Surrogate-model predictions

ZnO, S at the O position adjacent to Cl in an interstitial position | ML-estimated hybrid DFT (HSE06) | binding energy (positive = bound) for (S_O-Cl_i)⁺ from S_O⁰ + Cl_i⁺ 0.07 eV
alpha-Al2O3 (No. 167), As at the O position adjacent to I at the O position | estimated hybrid DFT (HSE06) | binding energy (positive = bound) for (As_O-I_O)³⁺ from As_O²⁺ + I_O⁺ 0.41 eV
monoclinic HfO2 (P21/c), Ag on Hf's site next to Be on Hf's site | surrogate hybrid DFT (HSE06) | binding energy (positive = bound) for EF at midgap -0.68 eV
CaF2 (Fm-3m), Se on F's site next to interstitial Co | ML-predicted hybrid DFT (HSE06) (remark: shallow levels aren't counted) | (5+/4+) defect level above the top of the valence band 0.97 eV
cubic diamond (C), substitutional Ru adjacent to substitutional Si | ML-predicted hybrid DFT (HSE06) | binding energy (positive = bound) for neutral pair from neutral constituents -0.53 eV
tetragonal SrTiO3, migration of the Ge interstitial, net charge 0 | surrogate DFT (r2SCAN) | migration barrier 0.99 eV
2H-MoS2 (P63/mmc), Ti on Mo's site next to interstitial K | surrogate hybrid DFT (HSE06) | binding energy (positive = bound) for neutral pair from neutral constituents 1.81 eV
ZnSe, Mg at the Zn position adjacent to Mg at the Zn position | estimated hybrid DFT (HSE06) | binding energy (positive = bound) for (Mg_Zn-Mg_Zn)⁰ from Mg_Zn⁰ + Mg_Zn⁰ 0.06 eV
zincblende BN, B antisite on the N site adjacent to Ge at the B position | ML-hybrid DFT (HSE06) (remark: shallow levels aren't counted) | (0/−) defect level above the top of the valence band 3.19 eV
beta-Ga2O3 (C2/m), Al on Ga's site next to Sc on Ga's site | estimated hybrid DFT (HSE06) | binding energy (positive = bound) for neutral pair from neutral constituents 0.02 eV
HfZrO4 (No. 7), Ti at the Hf position adjacent to C in an interstitial position, ordered arrangement of the alloy atoms | ML-hybrid DFT (HSE06) (remark: shallow levels aren't counted) | (2+/0) defect level above the top of the valence band 3.13 eV
ZnTe, Nb at the Zn position adjacent to the Te vacancy | ML-predicted hybrid DFT (HSE06) (remark: shallow levels aren't counted) | (3+/2+) defect level above the top of the valence band 0.46 eV
wurtzite AlN (P63mc), Y on Al's site next to Zn on Al's site | ML-predicted hybrid DFT (HSE06) | binding energy (positive = bound) for (Y_Al-Zn_Al)⁺ from Y_Al⁰ + Zn_Al⁺ 0.23 eV
rhombohedral LaAlO3, migration of the Ca interstitial, doubly positive | ML-estimated DFT (r2SCAN) | migration barrier 1.61 eV
bixbyite Sc2O3, Hf at the Sc position adjacent to Be in an interstitial position | ML-predicted hybrid DFT (HSE06) (remark: shallow levels aren't counted) | (0/−) defect level above the top of the valence band 5.14 eV
4H-SiC (P63mc), Al on Si's site next to Au on C's site | surrogate hybrid DFT (HSE06) | binding energy (positive = bound) for (Al_Si-Au_C)⁻ from Al_Si⁻ + Au_C⁰ 0.61 eV